Neural-network predictions for real and hypothetical materials (not simulated directly)

ML-hybrid DFT (HSE06) run on InAgTeSe [Cc], N(Te) (remark: further charges may be stable) finished: acceptor level (0/-) above Ev = 0.02 eV